Estimates, from a fitted model

For each compound: ML-estimated Debye temperature [kelvin]; ML-estimated thermal conductivity κ [W m⁻¹ K⁻¹]
Nb3P = 377 5.8
PtIn = 234 44
K<sub>2</sub>Fe<sub>3</sub>As<sub>3</sub> = 243 4.3
NbCr = 399 64
NbPd<sub>2</sub>Ge = 189 9
HfPd<sub>2</sub>P = 231 7.1
Al<sub>4</sub>Se<sub>3</sub> = 316 2.0
Pd<sub>0.8</sub>Sr<sub>0.2</sub>Pb<sub>3</sub> = 143 13